Machine-learning estimates, not calculations

Compound; Functional; Remark; Ideal work of separation [J/m2]
P63/mmc Ti(0001) on Fd-3m Mg2GeO4(111); ML-estimated r²SCAN+rVV10; this method failed a lab check: work of separation; 4.76
film of monoclinic hafnium tritelluride (001) on cubic trimolybdenum silicide (110); ML-estimated r²SCAN+rVV10; -; 2.71
film of orthorhombic V3B4(001) on trigonal BaMg2P2(10-11); ML-estimated r²SCAN+rVV10; this method failed a lab check: work of separation; 1.55
film of β′-NbRu(111) on fcc gold(100); ML-estimated r²SCAN+rVV10; -; 3.54
film of hexagonal lanthanum(0001) on hexagonal nickel arsenide (10-10); ML-estimated r²SCAN+rVV10; -; 2.88
Fd-3m C(110) on Pmc21 AlGaN2(100) [wurtzite (11-20)]; ML-estimated r²SCAN+rVV10; -; 2.49
Pmmn Cu3Ge(100) on Cmce Ga(100); ML-estimated r²SCAN+rVV10; -; 1.82
film of hexagonal tantalum diboride (10-11) on cubic barium stannate (100); ML-estimated r²SCAN+rVV10; this method failed a lab check: work of separation; 1.99
film of β-W(100) on rhombohedral Sb2Te2Se(0001); ML-estimated r²SCAN+rVV10; this method failed a lab check: work of separation; 2.36
Immm V3B4(001) on P4/nmm NaMgAs(101); ML-estimated r²SCAN+rVV10; this method failed a lab check: work of separation; 1.54
film of cubic lanthanum tristannide (100) on tetragonal titanium aluminide (001); ML-estimated r²SCAN+rVV10; -; 3.24
lithium(110)/ZrO2-terminated barium zirconate (001) interface; ML-estimated r²SCAN+rVV10; this method failed a lab check: a work of adhesion's change between two substrates; 1.06
Pt3Sn(111)/brookite-type titanium dioxide (110) interface; ML-estimated r²SCAN+rVV10; this method failed a lab check: a work of adhesion's change between two substrates; 0.91
Pmmn Cu3Ge(001) on Pm-3m HoMg(100); ML-estimated r²SCAN+rVV10; -; 2.73
film of α-Pt2Si(112) on monoclinic tantalum diarsenide (20-1); ML-estimated r²SCAN+rVV10; -; 2.21
film of rhombohedral B13C2(01-12) on cubic nickel monoaluminide (110); ML-estimated r²SCAN+rVV10; -; 3.11
film of rhombohedral sodium bifluoride (01-12) on cubic strontium selenide (100); ML-estimated r²SCAN+rVV10; -; 0.43
film of rhombohedral LaCuO3(10-14) on tetragonal Zr3Ge(100); ML-estimated r²SCAN+rVV10; -; 5.67
P63/mmc La(0001) on Pnma Ni3B(001); ML-estimated r²SCAN+rVV10; -; 3.59
film of tetragonal titanium trialuminide (001) on tetragonal HfSiS(001); ML-estimated r²SCAN+rVV10; -; 1.46
Pm-3m ThRh3(110) on Pm-3m PrMg(100); ML-estimated r²SCAN+rVV10; -; 4.12
film of cubic rubidium hydride (100) on tetragonal germanium dioxide (110); ML-estimated r²SCAN+rVV10; -; 0.63
film of chalcopyrite CuBS2(101) on orthorhombic disilicon dinitride oxide (110); ML-estimated r²SCAN+rVV10; -; 1.13
film of trigonal samarium oxysulfide (0001) on chalcopyrite magnesium germanium phosphide (100); ML-estimated r²SCAN+rVV10; -; 0.74